Approximate values from a learned model for real and hypothetical materials

Sc6Pt2Ga (space group Immm, orthorhombic) by ML-DFT-r2SCAN -> Im ε_inter at ħω = 0.5 eV 58
Hf3TaFePt (space group P4/mmm) by ML-DFT-r2SCAN -> Im ε_inter at ħω = 0.5 eV 73
LaMg4Pd2 (space group P42/mnm, tetragonal) by ML-DFT-r2SCAN -> Im ε_inter at ħω = 0.5 eV 83
Mn6ZnGaN2 (space group Fm-3m, cubic) by ML-DFT-r2SCAN -> Im ε_inter at ħω = 0.5 eV 37
Co2InAl (space group P4/mmm, tetragonal) by ML-DFT-r2SCAN -> Im ε_inter at ħω = 0.5 eV 29
Sc2RuPd2Sn (space group Ibam, orthorhombic) by ML-DFT-r2SCAN -> Im ε_inter at ħω = 0.5 eV 50
CaCu4Ge2 (space group P42/mnm, tetragonal) by ML-DFT-r2SCAN -> Im ε_inter at ħω = 0.5 eV 67
In2Cu2Bi7Pb2 (space group P-6m2, hexagonal) by ML-r2SCAN+rVV10 -> Im ε_inter at ħω = 0.5 eV 134
Li3Zn2In (space group Cmmm, orthorhombic) by ML-DFT-r2SCAN -> Im ε_inter at ħω = 0.5 eV 42
AgTi3 (space group P-6m2) by ML-DFT-r2SCAN -> Im ε_inter at ħω = 0.5 eV 74
NaPt2Zn4 (space group P42/mnm, tetragonal) by ML-DFT-r2SCAN -> Im ε_inter at ħω = 0.5 eV 47
Ni2Nb5O9 (space group P4/mmm, tetragonal) by ML-DFT-r2SCAN -> Im ε_inter at ħω = 0.5 eV 10
YRu2RhB2 (space group Cmmm, orthorhombic) by ML-DFT-r2SCAN -> Im ε_inter at ħω = 0.5 eV 55
MgTi2Al (space group P4/mmm, tetragonal) by ML-DFT-r2SCAN -> Im ε_inter at ħω = 0.5 eV 38
Ca2Pd5Hf5 (space group Pmmm) by ML-DFT-r2SCAN -> Im ε_inter at ħω = 0.5 eV 73
BaNiGa2 (space group Cmcm, orthorhombic) by ML-DFT-r2SCAN -> Im ε_inter at ħω = 0.5 eV 58
Mg4Ta2P6Ir4Pd (space group C2/m, monoclinic) by ML-DFT-r2SCAN -> Im ε_inter at ħω = 0.5 eV 34
RuPd6Cu (space group P4/mmm, tetragonal) by ML-DFT-r2SCAN -> Im ε_inter at ħω = 0.5 eV 129
YCu6Ga5 (space group Fddd, orthorhombic) by ML-DFT-r2SCAN -> Im ε_inter at ħω = 0.5 eV 85
LiMn3Se2P4 (space group P-3m1) by ML-r2SCAN+rVV10 -> Im ε_inter at ħω = 0.5 eV 34
Ti3Zn7Al2 (space group R-3m) by ML-DFT-r2SCAN -> Im ε_inter at ħω = 0.5 eV 57
Mg4NiPt5 (space group P4/mmm, tetragonal) by ML-DFT-r2SCAN -> Im ε_inter at ħω = 0.5 eV 65
CaIr2O5 (space group Pnma, orthorhombic) by ML-DFT-r2SCAN -> Im ε_inter at ħω = 0.5 eV 28
MgAu2Ga2 (space group P4/nmm, tetragonal) by ML-DFT-r2SCAN -> Im ε_inter at ħω = 0.5 eV 86
Ba9Nb2Zn3Ga2Cu4 (space group Fmmm) by ML-DFT-r2SCAN -> Im ε_inter at ħω = 0.5 eV 50
SrYSc2Ga10Pt2 (space group P212121, orthorhombic) by ML-DFT-r2SCAN -> Im ε_inter at ħω = 0.5 eV 50
Hf2SiNi5PPd5 (space group P4/n) by ML-DFT-r2SCAN -> Im ε_inter at ħω = 0.5 eV 53
Ti3TlBiAsO6 (space group Pm) by ML-DFT-r2SCAN -> Im ε_inter at ħω = 0.5 eV 5
Ca2NiAg (space group P2/m, monoclinic) by ML-DFT-r2SCAN -> Im ε_inter at ħω = 0.5 eV 46
Hf3Ta3Nb4Ni8 (space group C2/m, monoclinic) by ML-DFT-r2SCAN -> Im ε_inter at ħω = 0.5 eV 117
La2Hf3Zn6P7 (space group R-3m) by ML-r2SCAN+rVV10 -> Im ε_inter at ħω = 0.5 eV 24
Sr5ScIn6 (space group Cmmm, orthorhombic) by ML-DFT-r2SCAN -> Im ε_inter at ħω = 0.5 eV 54